Surrogate-model predictions

A nearest-neighbor pair of a Li atom occupying a Si site and C at a N site in β-Si3N4 was studied in estimated HSE06 (remark: shallow levels aren't counted), where its transition level above valence band (+1/0) equals 1.42 eV. Within estimated HSE06, the first-neighbour pair formed by one As atom in place of a host Hf atom and an extra Mn atom between lattice sites in ferroelectric orthorhombic HfO2 (remark: shallow levels aren't counted) is found to have a 0/-1 thermodynamic level (from VBM) of 4.11 eV. Interstitial Be as a nearest neighbour of W on the Ga sublattice in wurtzite GaN (space group P63mc) was studied in surrogate HSE06 (remark: shallow levels aren't counted), where its +2/+1 thermodynamic level (from VBM) equals 2.61 eV. Within ML-predicted HSE06, substitutional Se on the F site adjacent to the W-on-Ca substitution in α-CaF2 (remark: shallow levels aren't counted) is found to have a +1/0 ionization level above the VBM of 6.07 eV.